Crystal, Functional, VBM of the film relative to the substrate [eV]
tetragonal Si3Ge(112) [diamond structure (110)]/tetragonal SnO(001), ML-r2SCAN+rVV10 with HSE06 band edges, -0.02
orthorhombic AlInN2(100) [wurtzite (11-20)]/rhombohedral AlF3(11-20), ML-r2SCAN+rVV10 with HSE06 band edges, 4.89
orthorhombic CaSO4(100)/hexagonal AlN(10-10), ML-r2SCAN+rVV10 with HSE06 band edges, -2.27
orthorhombic Na2S5(011)/cubic La2Hf2O7(110), ML-r2SCAN+rVV10 with HSE06 band edges, 1.56
hexagonal BN(0001)/orthorhombic Ag2BaSnS4(010), ML-r2SCAN+rVV10 with HSE06 band edges, -1.24
orthorhombic SrZnO2(101)/rhombohedral RhF3(0001), ML-r2SCAN+rVV10 with HSE06 band edges, 0.55
Fm-3m SrF2(110) on Fd-3m C(111), ML-r2SCAN+rVV10 with HSE06 band edges, -1.43
"monoclinic Bi2Se3O10(100)/c-BN(100), coincidence cell 2", ML-r2SCAN+rVV10 with HSE06 band edges, -1.08